- Al$_{0.375}$Ga$_{0.625}$As$_{0.9375}$P$_{0.0625}$/In$_{0.1875}$Al$_{0.6875}$Ga$_{0.125}$P heterojunction on GaAs(001): ML-HSE06+SOC (remark: this method failed a lab check) band offset CBM(In$_{0.1875}$Al$_{0.6875}$Ga$_{0.125}$P) − CBM(Al$_{0.375}$Ga$_{0.625}$As$_{0.9375}$P$_{0.0625}$) -0.42 eV
- In$_{0.75}$Ga$_{0.25}$As$_{0.5625}$P$_{0.4375}$/Ga$_{0.125}$In$_{0.875}$P heterojunction on GaAs(110): ML-HSE06+SOC (remark: this method failed a lab check) band offset CBM(In$_{0.875}$Ga$_{0.125}$P) − CBM(In$_{0.75}$Ga$_{0.25}$As$_{0.5625}$P$_{0.4375}$) 0.20 eV
- InP/Zn$_{0.3125}$Cd$_{0.375}$Mg$_{0.3125}$S$_{0.6875}$Se$_{0.3125}$ heterojunction on GaAs(001): ML-HSE06+SOC (remark: this method failed a lab check) band offset CBM(Zn$_{0.3125}$Cd$_{0.375}$Mg$_{0.3125}$S$_{0.6875}$Se$_{0.3125}$) − CBM(InP) 0.14 eV
- AlSb$_{0.3125}$P$_{0.6875}$/In$_{0.25}$Al$_{0.75}$As$_{0.1875}$P$_{0.8125}$ heterojunction on GaAs(001): ML-HSE06+SOC (remark: this method failed a lab check) band offset CBM(In$_{0.25}$Al$_{0.75}$As$_{0.1875}$P$_{0.8125}$) − CBM(AlP$_{0.6875}$Sb$_{0.3125}$) 0.02 eV
- AlAs0.375Sb0.625/AlAs0.25Sb0.75 on In0.625Ga0.375As(001): ML-HSE06+SOC (remark: this method failed a lab check) band offset CBM(AlAs$_{0.25}$Sb$_{0.75}$) − CBM(AlAs$_{0.375}$Sb$_{0.625}$) 0.01 eV
- Si$_{0.65625}$Ge$_{0.21875}$Sn$_{0.125}$/Ge$_{0.8125}$Si$_{0.1875}$ heterojunction on AlP$_{0.75}$Sb$_{0.25}$(001): ML-HSE06+SOC (remark: this method failed a lab check) band offset CBM(Si$_{0.1875}$Ge$_{0.8125}$) − CBM(Si$_{0.65625}$Ge$_{0.21875}$Sn$_{0.125}$) 0.27 eV
- In0.4375Ga0.5625As0.9375Sb0.0625/In0.5Al0.5As on InP(001): ML-HSE06+SOC (remark: this method failed a lab check) band offset CBM(In$_{0.5}$Al$_{0.5}$As) − CBM(In$_{0.4375}$Ga$_{0.5625}$As$_{0.9375}$Sb$_{0.0625}$) 0.52 eV
- Ga$_{0.5}$In$_{0.5}$P/Al$_{0.1875}$Ga$_{0.8125}$As$_{0.875}$P$_{0.125}$ heterojunction on Ge(001): ML-HSE06+SOC (remark: this method failed a lab check) band offset CBM(Al$_{0.1875}$Ga$_{0.8125}$As$_{0.875}$P$_{0.125}$) − CBM(In$_{0.5}$Ga$_{0.5}$P) 0.01 eV
- InAs/ZnSe heterojunction on Si$_{0.25}$Ge$_{0.75}$(001): ML-HSE06+SOC (remark: this method failed a lab check) band offset CBM(ZnSe) − CBM(InAs) 0.77 eV
- In$_{0.25}$Al$_{0.4375}$Ga$_{0.3125}$Sb/InAs$_{0.1875}$P$_{0.5}$Sb$_{0.3125}$ heterojunction on GaSb(110): ML-HSE06+SOC (remark: this method failed a lab check) band offset CBM(InAs$_{0.1875}$P$_{0.5}$Sb$_{0.3125}$) − CBM(In$_{0.25}$Al$_{0.4375}$Ga$_{0.3125}$Sb) -0.93 eV
- CdS0.3125Se0.6875/Cd0.6875Mg0.3125S0.75Te0.25 on InP(001): ML-HSE06+SOC (remark: this method failed a lab check) band offset CBM(Cd$_{0.6875}$Mg$_{0.3125}$S$_{0.75}$Te$_{0.25}$) − CBM(CdS$_{0.3125}$Se$_{0.6875}$) 0.47 eV
- Ga$_{0.9375}$In$_{0.0625}$As/Al$_{0.8125}$In$_{0.1875}$As heterojunction on GaAs$_{0.5625}$P$_{0.4375}$(110): ML-HSE06+SOC (remark: this method failed a lab check) band offset CBM(In$_{0.1875}$Al$_{0.8125}$As) − CBM(In$_{0.0625}$Ga$_{0.9375}$As) -0.18 eV
- Ge$_{0.09375}$Si$_{0.90625}$/Zn$_{0.6875}$Hg$_{0.3125}$S heterojunction on Si$_{0.71875}$Ge$_{0.28125}$(001): ML-HSE06+SOC (remark: this method failed a lab check) band offset CBM(Hg$_{0.3125}$Zn$_{0.6875}$S) − CBM(Si$_{0.90625}$Ge$_{0.09375}$) -0.07 eV
- Ge$_{0.4375}$Si$_{0.5625}$/Cd$_{0.625}$Zn$_{0.375}$S heterojunction on Si(001): ML-HSE06+SOC (remark: this method failed a lab check) band offset CBM(Zn$_{0.375}$Cd$_{0.625}$S) − CBM(Si$_{0.5625}$Ge$_{0.4375}$) -0.25 eV
- GaAs/Al$_{0.3125}$In$_{0.6875}$As heterojunction on GaAs(001): ML-HSE06+SOC (remark: this method failed a lab check) band offset CBM(In$_{0.6875}$Al$_{0.3125}$As) − CBM(GaAs) -0.15 eV
- Si0.15625Ge0.84375/Si on Si0.5Ge0.5(001): ML-HSE06+SOC (remark: this method failed a lab check) band offset CBM(Si) − CBM(Si$_{0.15625}$Ge$_{0.84375}$) -0.63 eV
- In0.125Al0.8125Ga0.0625As0.0625P0.9375/AlAs0.125Sb0.875 on GaAs(001): ML-HSE06+SOC (remark: this method failed a lab check) band offset CBM(AlAs$_{0.125}$Sb$_{0.875}$) − CBM(In$_{0.125}$Al$_{0.8125}$Ga$_{0.0625}$As$_{0.0625}$P$_{0.9375}$) 0.11 eV
- Al$_{0.3125}$In$_{0.6875}$P/Al$_{0.5}$In$_{0.5}$As heterojunction on GaAs$_{0.9375}$Sb$_{0.0625}$(001): ML-HSE06+SOC (remark: this method failed a lab check) band offset CBM(In$_{0.5}$Al$_{0.5}$As) − CBM(In$_{0.6875}$Al$_{0.3125}$P) -0.17 eV
- In$_{0.5}$Al$_{0.125}$Ga$_{0.375}$As/AlAs heterojunction on In$_{0.9125}$Al$_{0.0875}$As(001): ML-HSE06+SOC (remark: this method failed a lab check) band offset CBM(AlAs) − CBM(In$_{0.5}$Al$_{0.125}$Ga$_{0.375}$As) 0.57 eV
- Sn$_{0.03125}$Ge$_{0.96875}$/In$_{0.125}$Al$_{0.125}$Ga$_{0.75}$As heterojunction on Ge(001): ML-HSE06+SOC (remark: this method failed a lab check) band offset CBM(In$_{0.125}$Al$_{0.125}$Ga$_{0.75}$As) − CBM(Ge$_{0.96875}$Sn$_{0.03125}$) 0.00 eV
- Ga$_{0.5}$In$_{0.5}$P/Ga$_{0.8125}$Al$_{0.1875}$As heterojunction on GaAs(001): ML-HSE06+SOC (remark: this method failed a lab check) band offset CBM(Al$_{0.1875}$Ga$_{0.8125}$As) − CBM(In$_{0.5}$Ga$_{0.5}$P) -0.04 eV
- AlP$_{0.125}$As$_{0.875}$/Ga$_{0.0625}$Al$_{0.9375}$As heterojunction on GaAs(001): ML-HSE06+SOC (remark: this method failed a lab check) band offset CBM(Al$_{0.9375}$Ga$_{0.0625}$As) − CBM(AlAs$_{0.875}$P$_{0.125}$) 0.09 eV
- Si$_{0.875}$Ge$_{0.03125}$Sn$_{0.09375}$/AlAs heterojunction on Ge(001): ML-HSE06+SOC (remark: this method failed a lab check) band offset CBM(AlAs) − CBM(Si$_{0.875}$Ge$_{0.03125}$Sn$_{0.09375}$) 0.43 eV
- Ge/Ga$_{0.9375}$Al$_{0.0625}$P heterojunction on GaAs(001): ML-HSE06+SOC (remark: this method failed a lab check) band offset CBM(Al$_{0.0625}$Ga$_{0.9375}$P) − CBM(Ge) -0.04 eV
- Ge/MgTe$_{0.375}$S$_{0.625}$ heterojunction on InP(110): ML-HSE06+SOC (remark: this method failed a lab check) band offset CBM(MgS$_{0.625}$Te$_{0.375}$) − CBM(Ge) 1.03 eV
- Hg0.5Cd0.5S/Cd0.125Mg0.875S0.4375Te0.5625 on ZnTe(001): ML-HSE06+SOC (remark: this method failed a lab check) band offset CBM(Cd$_{0.125}$Mg$_{0.875}$S$_{0.4375}$Te$_{0.5625}$) − CBM(Hg$_{0.5}$Cd$_{0.5}$S) 1.72 eV
- In$_{0.6875}$Al$_{0.3125}$As$_{0.875}$P$_{0.125}$/CdSe$_{0.1875}$S$_{0.8125}$ heterojunction on InP(001): ML-HSE06+SOC (remark: this method failed a lab check) band offset CBM(CdS$_{0.8125}$Se$_{0.1875}$) − CBM(In$_{0.6875}$Al$_{0.3125}$As$_{0.875}$P$_{0.125}$) -0.30 eV
- Zn$_{0.0625}$Cd$_{0.9375}$S$_{0.0625}$Se$_{0.9375}$/Al$_{0.6875}$In$_{0.3125}$Sb heterojunction on In$_{0.125}$Al$_{0.875}$Sb(001): ML-HSE06+SOC (remark: this method failed a lab check) band offset CBM(In$_{0.3125}$Al$_{0.6875}$Sb) − CBM(Zn$_{0.0625}$Cd$_{0.9375}$S$_{0.0625}$Se$_{0.9375}$) 1.26 eV
- In$_{0.0625}$Al$_{0.125}$Ga$_{0.8125}$As/GaSb$_{0.75}$As$_{0.25}$ heterojunction on InP(001): ML-HSE06+SOC (remark: this method failed a lab check) band offset CBM(GaAs$_{0.25}$Sb$_{0.75}$) − CBM(In$_{0.0625}$Al$_{0.125}$Ga$_{0.8125}$As) 0.36 eV
- Zn$_{0.5625}$Cd$_{0.4375}$S$_{0.4375}$Se$_{0.5625}$/In$_{0.3125}$Ga$_{0.6875}$As$_{0.625}$P$_{0.375}$ heterojunction on GaAs(001): ML-HSE06+SOC (remark: this method failed a lab check) band offset CBM(In$_{0.3125}$Ga$_{0.6875}$As$_{0.625}$P$_{0.375}$) − CBM(Zn$_{0.5625}$Cd$_{0.4375}$S$_{0.4375}$Se$_{0.5625}$) 0.14 eV
- Al$_{0.4375}$Ga$_{0.5625}$As$_{0.4375}$Sb$_{0.5625}$/Al$_{0.4375}$In$_{0.5625}$As heterojunction on InP(001): ML-HSE06+SOC (remark: this method failed a lab check) band offset CBM(In$_{0.5625}$Al$_{0.4375}$As) − CBM(Al$_{0.4375}$Ga$_{0.5625}$As$_{0.4375}$Sb$_{0.5625}$) -0.52 eV
- Si0.4375Ge0.5625/Si0.5Ge0.5 on Si0.75Ge0.25(001): ML-HSE06+SOC (remark: this method failed a lab check) band offset CBM(Si$_{0.5}$Ge$_{0.5}$) − CBM(Si$_{0.4375}$Ge$_{0.5625}$) -0.02 eV